Estimates, from a fitted model

Columns: ML-estimated c-axis lattice constant [ångströms]; ML-estimated indentation hardness [GPa]
I41/amd SrBi2O4: 10.24 2.80
rhombohedral SnSb$_{0.65}$Bi$_{1.35}$Te$_4$ (R$\bar{3}$m): 41.54 0.60
rhombohedral Zr$_2$Co$_{17}$ (R$\bar{3}$m): 9.11 5.3
hexagonal Ba$_3$InBr$_3$F$_6$ (P6$_3$/m): 7.16 1.38
R-3m Li2CoSe2O: 17.97 2.40
hexagonal Na$_7$O (P$\bar{6}$m2): 9.06 0.302
rhombohedral Tl$_6$SeO$_{12}$ (R$\bar{3}$): 9.39 3.80
rhombohedral Li$_8$Ge$_2$Sb (R$\bar{3}$m): 14.60 3.19
hexagonal CeGaSn (P6/mmm): 9.73 3.05
tetragonal K$_3$WClO$_4$ (P4/nmm): 6.77 1.30
tetragonal LuCo$_2$P$_2$ (I4/mmm): 9.06 7.7
R-3c Sr3As2S8: 11.97 2.04
rhombohedral Ce$_{15}$Na$_2$O$_{19}$ (R$\bar{3}$c): 10.27 8.4
rhombohedral NaEuSe$_2$ (R$\bar{3}$m): 18.26 1.42
I4/m Ni2CuTe0.29W0.71O6: 9.85 8.3
R-3m ZnTiF6: 16.00 3.16
P63/mmc MgNb2O: 9.18 6.3
I41/amd YGdO4: 9.20 6.8
P4/nmm LaCuS0.85Se0.15O: 9.32 3.66
hexagonal Cd$_{0.98}$In$_{0.02}$Se (P6$_3$mc): 8.27 0.88
hexagonal DyV$_6$Si$_6$ (P6/mmm): 7.45 11.3
rhombohedral Fe$_{0.9}$V$_{1.1}$O$_3$ (R$\bar{3}$c): 12.57 7.8
hexagonal BaNaH$_3$Pt (P6$_3$/mmc): 6.73 2.80
rhombohedral Bi$_6$Se$_{0.2}$Te$_{0.8}$O$_{12}$ (R$\bar{3}$): 10.50 3.59